Estimates from a network trained on simulations for materials that may not exist (not calculations).

* Fe3Rh (space group Fm-3m, cubic): ML-r2SCAN, quasi-harmonic to first order mean linear thermal expansion at 300 K by r2SCAN 9.6 10⁻⁶/K
* Y3CoO6 (space group R-3, rhombohedral): ML-r2SCAN+U mean linear thermal expansion at 300 K 6.7 ppm/K